Y-Mg-Sc-Ga compound Y3Mg8ScGa16 (#51) by ML-r²SCAN -> shear modulus μ 37.1 GPa
CH4NaPO3F·H2O (#7) by ML-r²SCAN+rVV10 -> shear modulus μ 13.5 GPa
barium indium molybdenum oxide BaIn4Mo6O25 (#198) by ML-r²SCAN -> shear modulus μ 23.4 GPa
Ge16 Ir16 Mg3 Sc9 (#12) by ML-GGA-PBEsol -> shear modulus μ 71 GPa
Rb3K2PuO6 (C2/m) by ML-r²SCAN+U -> shear modulus μ 22.6 GPa
CaIrPd (Imma) by ML-r²SCAN -> shear modulus μ 61 GPa
osmium niobium oxide OsNbO4 (#4) by ML-r²SCAN -> shear modulus μ 93 GPa
Ba14 Ca2 Cd2 Cu2 O37 (#8) by ML-r²SCAN+U -> shear modulus μ 32.0 GPa
ThCu5Al7 (Imm2) by ML-r²SCAN -> shear modulus μ 78 GPa
Al5 B3 Be4 O16 (#6) by ML-r²SCAN+U -> shear modulus μ 154 GPa
hafnium oxide Hf5O2 (#15) by ML-r²SCAN -> shear modulus μ 90 GPa
MgZr7C4Bi2H4 (#166) by ML-r²SCAN -> shear modulus μ 66 GPa
Ru-Rh-Sn compound RuRh36Sn23 (#146) by ML-r²SCAN -> shear modulus μ 51 GPa
Zr-Mn-Sn compound Zr2Mn5Sn3 (#99) by ML-r²SCAN -> shear modulus μ 42.9 GPa
Be4 Ga1 In1 P6 Si1 (#9) by ML-r²SCAN -> shear modulus μ 66 GPa
Co-Pt compound Co3Pt5 (#65) by ML-r²SCAN -> shear modulus μ 97 GPa